Machine-learning estimates, not calculations

Fm-3m Al(100) on Pm-3m LiTl(111) was studied in ML-predicted r2SCAN+rVV10, where its ideal work of separation (W_sep) equals 1.24 J/m2.